Rough figures, taken from calculations and perturbed at random.

Using approximate r2SCAN, we find that the upper bound on the 3D migration barrier for diffusion of interstitial He in θ-Al2O3 (C2/m, No. 12, neutral charge state) is 2.3 eV.
In this work, the upper bound on the 3D migration barrier for vacancy-assisted diffusion of substitutional Ca on Y sites in rhombohedral YOF (R-3m, No. 166, 4- charge state) (remark: The guest and the vacancy have formal charges of one sign, so they may repel, and be kept together only by the definition) at the approximate r2SCAN level is about 3.8 eV.
The approximate r2SCAN data give the upper bound on the 3D migration barrier for diffusion of interstitial Au in θ-Al2O3 (C2/m, No. 12, 1+ charge state) as about 3.5 eV.
For diffusion of interstitial S in wurtzite AlN (P6_3mc, No. 186, 2- charge state) (remark: r2SCAN's barrier changed by +0.35 eV from the smaller supercell to the larger, so it may not be converged in the cell's size), we find the approximate r2SCAN upper bound on the 3D migration barrier to be 1.38 eV.
Approximate r2SCAN puts the upper bound on the 3D migration barrier for diffusion of interstitial Cu in wurtzite BeO (P6_3mc, No. 186, 1+ charge state) at 0.84 eV.
The approximate r2SCAN result for the upper bound on the 3D migration barrier of Ga migration by the interstitial mechanism in Al2O3 (C2/m, θ-phase, charge +3) is 1.8 eV.
